# Learned estimates of DFT results for materials that may not exist

compound	method	remark	result
amorphous Si–Al–La–O–N (16.8 at.% Si, 15.6 at.% Al, 5.7 at.% La, 54.4 at.% O and 7.4 at.% N)	ML-hybrid DFT (HSE06)	a learned potential made the glass	predicted gap with tail states 4.71 eV
amorphous Si–Ti–Ta–O–N (29.3 at.% Si, 2.4 at.% Ti, 2 at.% Ta, 62.4 at.% O and 4 at.% N)	ML-DFT (r2SCAN)	a learned potential made the glass	predicted gap with tail states 2.90 eV
amorphous Al–Mg–Si–O (21.7 at.% Al, 17.1 at.% Mg, 3.8 at.% Si and 57.4 at.% O)	ML-hybrid DFT (HSE06)	a learned potential made the glass	predicted gap with tail states 4.92 eV
amorphous Al84Sr16 oxide	ML-DFT (r2SCAN)	a learned potential made the glass	predicted gap with tail states 4.02 eV
amorphous Sb14As11S38Se37	ML-hybrid DFT (HSE06)	a learned potential made the glass	predicted gap without tail states 2.01 eV
amorphous Si67Ta33 oxynitride with 36% N	ML-hybrid DFT (HSE06)	a learned potential made the glass	predicted gap with tail states 3.27 eV
amorphous Sb14Si22As13Se51	ML-hybrid DFT (HSE06)	a learned potential made the glass	predicted gap without tail states 2.24 eV
amorphous Ta–Si–Y–Ti–O–N (18.5 at.% Ta, 10.1 at.% Si, 4.2 at.% Y, 2.1 at.% Ti, 41.7 at.% O and 23.5 at.% N)	ML-DFT (r2SCAN)	a learned potential made the glass	predicted gap with tail states 2.46 eV
amorphous Te–Mg–Ta–O–N (25.6 at.% Te, 7.9 at.% Mg, 4.1 at.% Ta, 48 at.% O and 14.3 at.% N)	ML-hybrid DFT (HSE06)	a learned potential made the glass	predicted gap with tail states 2.97 eV
amorphous Si–Al–Ta–Sc–O–N (15 at.% Si, 11.3 at.% Al, 7.7 at.% Ta, 2.6 at.% Sc, 50.8 at.% O and 12.7 at.% N)	ML-hybrid DFT (HSE06)	a learned potential made the glass	predicted gap with tail states 4.00 eV
amorphous Ga44La35Y21 oxide	ML-DFT (r2SCAN)	a learned potential made the glass	predicted gap with tail states 3.78 eV
amorphous AsSeS (atomic ratio As:Se:S = 23:61:16)	ML-hybrid DFT (HSE06)	a learned potential made the glass	predicted gap without tail states 2.25 eV